Machine-learning estimates, not calculations

ML-hybrid DFT (HSE06) predicts that As on B's site next to a vacancy of B in cubic BAs (space group F-43m) (remark: shallow levels aren't counted) has a charge-state transition level (0/+) referenced to the VBM of 0.55 eV.

surrogate hybrid DFT (HSE06) predicts that a Ti–Si defect pair (Ti_Y–Si_Y) in cubic yttrium oxide (remark: shallow levels aren't counted) has a charge-state transition level (+/2+) referenced to the VBM of 3.73 eV.

estimated DFT (r2SCAN) gives vacancy-assisted diffusion of substitutional O on Si sites in orthorhombic nickel monosilicide (space group Pnma) a migration barrier of 2.08 eV.

ML-predicted hybrid DFT (HSE06) predicts that a N–Ba defect pair (N_i–Ba_Ga) in IGZO (space group P2/m) (ordered alloy) has a complex binding energy (isolated defects minus complex) for (Ba_Ga–N_i) (q = 0) from Ba_Ga (q = -1) + N_i (q = +1) of 0.73 eV.

ML-estimated hybrid DFT (HSE06) predicts that an O–Li defect pair (O_i–Li_In) in bixbyite indium oxide has a complex binding energy (isolated defects minus complex) for (Li_In–O_i) (q = +2) from Li_In (q = 0) + O_i (q = +2) of 2.06 eV.

surrogate hybrid DFT (HSE06) predicts that a P–C defect pair (P_Si–C_Si) in c-silicon (remark: shallow levels aren't counted) has a charge-state transition level (0/+) referenced to the VBM of 0.66 eV.

ML-hybrid DFT (HSE06) predicts that a Ni–vacancy defect pair (Ni_i–v_B) in c-boron nitride (remark: shallow levels aren't counted) has a charge-state transition level (0/+) under the CBM of 4.79 eV.

ML-estimated hybrid DFT (HSE06) gives a W–Ca defect pair (W_Hf–Ca_Hf) in hafnium oxide (space group Pca21) a complex binding energy (isolated defects minus complex) for Fermi energy at mid-gap of 0.93 eV.

ML-predicted hybrid DFT (HSE06) predicts that a P–La defect pair (P_Si–La_Si) in beta-silicon nitride has a complex binding energy (isolated defects minus complex) for Fermi energy at the conduction band edge of -0.71 eV.

estimated hybrid DFT (HSE06) predicts that a S–Nb defect pair (S_O–Nb_Sr) in tetragonal strontium titanate (remark: shallow levels aren't counted) has a charge-state transition level (7+/8+) referenced to the VBM of 0.13 eV.

ML-estimated hybrid DFT (HSE06) gives a Cu–Ge defect pair (Cu_i–Ge_Si) in sinoite (disilicon dinitride oxide) (remark: shallow levels aren't counted) a charge-state transition level (3−/−) under the CBM of 0.21 eV.

ML-hybrid DFT (HSE06) gives P on Si's site next to S on O's site in alpha-quartz SiO2 (space group P3221) a complex binding energy (isolated defects minus complex) for (P_Si–S_O) (q = +1) from P_Si (q = +1) + S_O (q = 0) of 0.24 eV.

ML-estimated DFT (r2SCAN) predicts that N_i migration in θ-alumina (space group C2/m) (q=+1) has a migration barrier of 1.57 eV.

ML-predicted hybrid DFT (HSE06) gives an O–La defect pair (O_i–La_Ga) in monoclinic gallium oxide a complex binding energy (isolated defects minus complex) for (La_Ga–O_i) (q = +2) from La_Ga (q = +1) + O_i (q = +1) of 0.54 eV.

surrogate hybrid DFT (HSE06) predicts that Al on Si's site next to F on C's site in 4H-SiC (space group P63mc) (remark: shallow levels aren't counted) has a charge-state transition level (0/2+) referenced to the VBM of 1.56 eV.

ML-estimated DFT (r2SCAN) gives H migration by the interstitial mechanism in MoS2 (space group P63/mmc) (bulk 2H, charge +1) a migration barrier of 0.54 eV.

ML-hybrid DFT (HSE06) gives a Cl–B defect pair (Cl_O–B_Si) in zircon-type hafnium silicate (remark: shallow levels aren't counted) a charge-state transition level (+/2+) referenced to the VBM of 0.46 eV.

ML-hybrid DFT (HSE06) gives a N–Si defect pair (N_i–Si_Ga) in zinc blende gallium arsenide a complex binding energy (isolated defects minus complex) for Fermi energy at the conduction band edge of 0.96 eV.

estimated hybrid DFT (HSE06) predicts that a vacancy–Ga defect pair (v_O–Ga_La) in A-lanthanum oxide has a complex binding energy (isolated defects minus complex) for (Ga_La–v_O) (q = +1) from Ga_La (q = 0) + v_O (q = +1) of 0.46 eV.

ML-predicted hybrid DFT (HSE06) predicts that a C–Si defect pair (C_i–Si_Zn) in zincite (zinc oxide) has a complex binding energy (isolated defects minus complex) for (Si_Zn–C_i) (q = +2) from Si_Zn (q = +2) + C_i (q = 0) of 0.3 eV.

ML-estimated hybrid DFT (HSE06) predicts that an Y–C defect pair (Y_Ga–C_Ga) in wurtzite gallium nitride has a complex binding energy (isolated defects minus complex) for (C_Ga–Y_Ga) (q = 0) from C_Ga (q = +1) + Y_Ga (q = 0) + e⁻ of 0.75 eV.

estimated DFT (r2SCAN) predicts that Si migration by the vacancy mechanism in ZnTe (space group F-43m) (zinc-blende, on Zn's site, paired with a vacancy of Zn, charge -2) has a migration barrier of 1.56 eV.

surrogate hybrid DFT (HSE06) gives Co_i migration in wurtzite aluminum nitride (space group P63mc) (q=+3) a migration barrier of 2.88 eV.

ML-predicted hybrid DFT (HSE06) predicts that vacancy-assisted diffusion of substitutional Te on C sites in diamond-cubic carbon (space group Fd-3m) (q=-1) has a migration barrier of 10.4 eV.